Machine-learning estimates, not calculations

formula, case, functional, result
polar orthorhombic HfO2, nearest-neighbor pair of Te on the O site and a Si atom occupying a Hf site, ML-HSE06, binding energy evaluated at the conduction band's bottom 0.62 eV
wurtzite GaN, single Sr atom replacing Ga with Mn substituting for Ga as its nearest neighbour, ML-predicted HSE06, energy gain upon Mn_Ga(0) + Sr_Ga(-1) → Mn_Ga–Sr_Ga(-1) 0.43 eV